Estimates, from a fitted model

# ML-estimated elastic constant c11 [GPa]; ML-estimated formation enthalpy [eV per atom]
Nb0.77Mo0.23 = 285, -0.07
NaCaF3 = 118, -3.7
cubic V0.6Ta0.4 (Im-3m) = 250, -0.07
Au1.9Cr0.1Pb0.951 = 111, -0.02
NiHCl = 77, -0.55
Mg0.08Al2Zn0.74Fe0.171Co0.009O4 = 289, -3.1